Approximate values: calculated results with some random noise added.

Next is Ca on Hf's site next to N on O's site in monoclinic HfO2 (P21/c), where approximate r2SCAN puts the association energy (energy cost of separating the pair) for (Ca_Hf-N_O)²⁻ from Ca_Hf²⁻ + N_O⁰ at about 0.44 eV.
When Lu on Hf's site next to Lu on Hf's site in monoclinic HfO2 (P21/c) (remark: the host may rearrange around Lu_Hf–Lu_Hf(0)) is treated with approximate HSE06, the association energy (energy cost of separating the pair) for neutral pair from neutral constituents is about 0.98 eV.
The value we adopt for the approximate r2SCAN metastable E(-/0) - E_VBM of Al on Hf's site next to N on O's site in monoclinic HfO2 (P21/c) is 1.29 eV.
The table lists the approximate r2SCAN (VASP, unrelaxed, k points: 4, spin orbit: False) segregation energy E_seg from the bulk for the Sb-for-Si substitution at plane 4, site 1 (4-fold coordinated by Si) in a-Ti0.50Si0.50-on-Si contact sample 14 as about -0.22 eV.
Estimated substitutional impurity energy on the phosphorus site in the bulk region of In0.5Ga0.5P, referenced to the principal interface site for the O-on-As or O-on-P substitutional defect at the interface of In0.5Ga0.5P on (001) GaAs (impurity sheet density 1.56×10¹⁴ cm⁻²) (approximate r2SCAN): -0.02 eV.
This section concerns Zn3P2(001) (P4_2/nmc) covered by BaTiO3(100) (Amm2), whose valence band offset (BaTiO3 relative to Zn3P2) in approximate r2SCAN+rVV10 with HSE06 band edges is about -2.49 eV.
For the E(0/+) - E_VBM for a B-site vacancy in cubic BAs (F-43m, no. 216) (remark: at or just beyond a band edge in HSE06), the approximate HSE06 value is about -0.09 eV.
